ML-r2SCAN+rVV10 gives melt-quenched amorphous Sn$_{0.64}$Zn$_{0.28}$In$_{0.08}$O$_{1.68}$ (remark: a learned potential made the glass) a ΔE$_{form}$ of -1.71 eV atom⁻¹.

ML-r2SCAN+rVV10 gives melt-quenched amorphous In$_{0.58}$Ga$_{0.29}$Sn$_{0.13}$O$_{1.57}$ (remark: a learned potential made the glass) a ΔE$_{form}$ of -1.83 eV atom⁻¹.